Estimated by a model fitted to DFT

Calculations on body-centered cubic V (111)/cubic VN (100) with estimated r²SCAN+rVV10 yield a W_sep of 3.8 J/m^2.

Calculations on monoclinic ScNbO4 (010)/tetragonal AgInS2 (101) with estimated r²SCAN+rVV10 yield a W_sep of 0.55 J/m^2.

Calculations on O-ended delafossite-structured PdCoO2 (0001) covered by Ni (111) with estimated r²SCAN+rVV10 (remark: this method has passed no lab check, and failed one on pairs that react) yield a W_sep of 3.68 J/m^2.

Calculations on P63/mmc MnSb(10-10) on P63mc PbI2(0001) with estimated r²SCAN+rVV10 (remark: this method failed a lab check: work of separation) yield a W_sep of 0.2 J/m^2.

Calculations on orthorhombic SrZnO2 (001)/cubic CeO2 (111) with estimated r²SCAN+rVV10 yield a W_sep of 1.65 J/m^2.

Calculations on orthorhombic HfSi (110)/orthorhombic ZrPtGe (001) with estimated r²SCAN+rVV10 yield a W_sep of 2.85 J/m^2.

Calculations on trigonal BaMg2Sb2 (0001)/cubic Rb2O (111) with estimated r²SCAN+rVV10 yield a W_sep of 1.36 J/m^2.

Calculations on anti-ThCr2Si2-type Gd2BiO2 (103)/rhombohedral KLaO2 (10-14) with estimated r²SCAN+rVV10 (remark: this method failed a lab check: work of separation) yield a W_sep of 0.92 J/m^2.

With estimated r²SCAN+rVV10, we obtain for anti-ThCr2Si2-type Gd2BiO2 (001)/rhombohedral MoS2 (0001) (remark: this method failed a lab check: work of separation) a W_sep of 2.22 J/m^2.

Calculations on cubic Nb3Sn (110)/cubic TiNiSn (110) with estimated r²SCAN+rVV10 (remark: this method failed a lab check: work of separation) yield a W_sep of 3.78 J/m^2.

With estimated r²SCAN+rVV10, we obtain for Sn-ended 211 MAX-structured Ti2SnC (0001) covered by Rh (111) (remark: this method has passed no lab check, and failed one on pairs that react) a W_sep of 3.75 J/m^2.

Calculations on I4/mcm Hf2Si(101) on I-42m NiSi3P4(100) with estimated r²SCAN+rVV10 (remark: this method failed a lab check: work of separation) yield a W_sep of 3.31 J/m^2.